# Surrogate-model predictions for known or invented materials

ML-r2SCAN run on Ru3Al/a-ZrO2, interfacial oxygen 4.5 nm⁻² (remark: a learned potential made the glass) finished: unrelaxed work of separation = 2.87 J/m²
ML-r2SCAN run on CdV on amorphous Al2O3 (remark: a learned potential made the glass) finished: unrelaxed work of separation = 0.65 J/m²
ML-r2SCAN run on CaTi/a-HfSiO4, interfacial oxygen 7 nm⁻² (remark: a learned potential made the glass) finished: unrelaxed work of separation = 2.35 J/m²
ML-r2SCAN run on MoIn/a-HfO2 (remark: a learned potential made the glass) finished: unrelaxed work of separation = 0.61 J/m²
ML-r2SCAN run on crystalline Nb3W/a-ZrO2 (remark: a learned potential made the glass) finished: unrelaxed work of separation = 3.38 J/m²
ML-r2SCAN run on crystalline Ni3Ir on amorphous HfO2 with 7 O/nm² between them (remark: a learned potential made the glass) finished: unrelaxed work of separation = 2.03 J/m²
ML-r2SCAN run on crystalline Y3WN4 on amorphous HfO2 (remark: a learned potential made the glass) finished: unrelaxed work of separation = 2.73 J/m²
ML-r2SCAN run on crystalline Mo3AlN4/a-ZrO2 (remark: a learned potential made the glass) finished: unrelaxed work of separation = 2.53 J/m²
ML-r2SCAN run on largely disordered Cu3Zr/a-ZrO2, interfacial oxygen 4.5 nm⁻² (remark: a learned potential made the glass) finished: unrelaxed work of separation = 3.87 J/m²
ML-r2SCAN run on Tl3Co on amorphous ZrO2 (remark: a learned potential made the glass) finished: unrelaxed work of separation = 0.33 J/m²
ML-r2SCAN run on Fe3V/a-ZrO2 (remark: a learned potential made the glass) finished: unrelaxed work of separation = 2.90 J/m²
ML-r2SCAN run on largely disordered Ni3Sr/a-Al2O3, interfacial oxygen 4.5 nm⁻² (remark: a learned potential made the glass) finished: unrelaxed work of separation = 2.57 J/m²